Within ML-DFT (r2SCAN), NpAl4Co2 in #1 is found to have an elastic constant (C33) of 198 GPa.
DyAuGa2 in #11 was studied in ML-DFT (r2SCAN), where its elastic constant (C33) equals 156 GPa.
Sc6AlSb2 in #139 was studied in ML-DFT (r2SCAN), where its elastic constant (C33) equals 128 GPa.
Within ML-r²SCAN+rVV10, ZnSi3Sn4 in #38 is found to have an elastic constant (C33) of 97 GPa.
ZnSiO3 in P21 was studied in ML-DFT (r2SCAN), where its elastic constant (C33) equals 124 GPa.
C2H4LiO5P in #14 was studied in ML-r²SCAN+rVV10, where its elastic constant (C33) equals 47 GPa.
Zr4Pd3Pt in #6 was studied in ML-DFT (r2SCAN), where its elastic constant (C33) equals 193 GPa.
Within ML-DFT (r2SCAN), Ta12VO33 in C2 is found to have an elastic constant (C33) of 351 GPa.
GdIrMg in #189 was studied in ML-DFT (r2SCAN), where its elastic constant (C33) equals 136 GPa.
Rb3CoBr5 in #140 was studied in ML-r²SCAN+U+rVV10, where its elastic constant (C33) equals 28 GPa.
Within ML-DFT (r2SCAN), BaAs in Cmcm is found to have an elastic constant (C33) of 61 GPa.
Within ML-DFT (r2SCAN), KAl9O14 in #14 is found to have an elastic constant (C33) of 294 GPa.